Output of a DFT surrogate.

a-S0.56Sb0.31Se0.13 by an ML model of a learned potential → density (d) 4.02 g/cm3